Surrogate-model predictions

With ML-estimated r2SCAN, we obtain for interstitial Pt diffusion in HfSiO4 (I41/amd) (zircon-type, charge +1) a migration enthalpy of 0.8 eV.
With surrogate HSE06, we obtain for a vacancy on the S sublattice immediately neighbouring Zr on the Mo sublattice in bulk 2H-MoS2 a binding energy, neutral complex from neutral partners of 0.52 eV.
With surrogate HSE06, we obtain for Ru in interstitial configuration, q = 0 in AlAs (F-43m) (zinc-blende) an energy barrier for diffusion (excluding formation) of 1.12 eV.
Calculations on Fe on Si's site next to interstitial F in α-quartz SiO2 with ML-predicted HSE06 yield a binding energy (positive if they attract) (between neutral defects) of 1.49 eV.
Calculations on one Na atom in place of a host Ga atom and the Ni_Ga substitutional defect on neighbouring sites in β-Ga2O3 (C2/m) with ML-HSE06 yield a neutral binding energy of 0.99 eV.
Calculations on a complex of a F atom occupying an O site and substitutional Lu on the Zr sublattice in monoclinic ZrO2 with ML-HSE06 yield a binding energy when E_F lies at the conduction band's bottom of 0.29 eV.
Calculations on the -1 state of diffusing Au interstitials in cubic BN with ML-r2SCAN yield a kinetic barrier to long-range diffusion of 3.02 eV.
Calculations on a complex of P in place of one N atom and Sr in place of one Ga atom in wurtzite GaN with ML-estimated HSE06 (remark: shallow levels aren't counted) yield a location of ε(0/-1) above the valence band edge of 1.19 eV.
Calculations on a complex of Al replacing a Hf atom and Cu in place of one Hf atom in monoclinic HfO2 with ML-HSE06 (remark: shallow levels aren't counted) yield a distance of the -2/-3 level below the conduction band of 3.31 eV.
Calculations on Ni in interstitial configuration carrying total charge +1 in AlN (P63mc) (wurtzite) with ML-predicted r2SCAN yield a migration barrier of 0.99 eV.
With ML-predicted HSE06, we obtain for the S_O-Ti_In complex in InGaZnO4 (P2/m) (an ordered alloy) a binding energy (positive if they attract) (S_O(+2) + Ti_In(+1) → S_O–Ti_In(+3)) of -0.53 eV.
With estimated HSE06, we obtain for interstitial Ta [+3] in 4H-SiC a long-range migration barrier of 2.05 eV.
Calculations on the nearest-neighbour configuration of the Na_i defect and one Mn atom in place of a host C atom in C (Fd-3m) with ML-HSE06 yield a binding energy in the neutral charge state of 3.19 eV.
Calculations on a complex of an extra, interstitial Cr atom and a N interstitial in α-Al2O3 with ML-predicted HSE06 yield a binding energy (attraction positive) for Cr_i(0) + N_i(-1) → Cr_i–N_i(-1) of 0.87 eV.
With ML-predicted HSE06, we obtain for a vacancy of Zr next to a vacancy of Zr in zircon, ZrSiO4 (remark: shallow levels aren't counted) a E(-4/-6) − E_VBM of 2.82 eV.
Calculations on N_Te with a neighbouring V_Te in the +3 charge state in CdTe (F-43m) (zinc-blende) with surrogate r2SCAN yield an energy barrier for diffusion (excluding formation) of 1.22 eV.
Calculations on the nearest-neighbour configuration of Mg on the Ga sublattice and Ge at a site normally held by Ga in zinc-blende GaAs with estimated HSE06 yield a binding energy, neutral complex from neutral partners of 1.64 eV.
Calculations on a Cl_i interstitial beside a missing Zn atom in zincite (ZnO) with ML-estimated HSE06 (remark: shallow levels aren't counted) yield a location of ε(+1/0) above the valence band edge of 0.37 eV.
With surrogate HSE06, we obtain for aluminum migration by the interstitial mechanism in Cu2O (Pn-3m) (cuprite, charge +3) a migration barrier of 0.73 eV.
Calculations on one Zr atom in place of a host Zn atom adjacent to the F_Te substitutional defect in zinc-blende ZnTe with estimated HSE06 (remark: shallow levels aren't counted) yield a +3/+1 level relative to the VBM of 0.68 eV.
With ML-estimated r2SCAN, we obtain for Ta-site Sn with an adjacent Ta vacancy in WC-type TaN a migration barrier of 3.64 eV.
With estimated HSE06, we obtain for S at the O position adjacent to a vanadium interstitial defect in bixbyite indium oxide (remark: shallow levels aren't counted) a transition level above valence band (+3/+2) of 1.98 eV.
With estimated HSE06, we obtain for Al(i) with charge +1 in LiTaO3 (R3c) (rhombohedral) an energy barrier for diffusion (excluding formation) of 1.54 eV.
Calculations on the nearest-neighbour pair of one N atom in an interstitial position and Sb occupying one Si site in zinc-blende SiGe (F-43m) (an ordered alloy) with surrogate HSE06 (remark: shallow levels aren't counted) yield a transition level above valence band (+1/0) of 0.15 eV.